Estimates for ideal, clean interfaces

formula & method & remark & W$_{sep}$ [J m⁻²] \\
\hline
I4/mmm In(101) deposited on P6$_3$/mmc Zr$_2$InN(0001) & surrogate r²SCAN+rVV10 & - & 3.1 \\
I4/mcm Ta$_2$B(101) deposited on I$\bar{4}$2d CuInSe$_2$(101) & surrogate r²SCAN+rVV10 & this method failed a lab check: work of separation & 2.7 \\
I4/mmm WSi$_2$(001) deposited on Fd$\bar{3}$m Bi$_2$Ir$_2$O$_7$(100) & surrogate r²SCAN+rVV10 & - & 2.4 \\
P6$_3$/mmc Ti(0001) deposited on P6$_3$/mcm Sc$_5$Ge$_3$(10$\bar{1}$0) & surrogate r²SCAN+rVV10 & - & 3.6 \\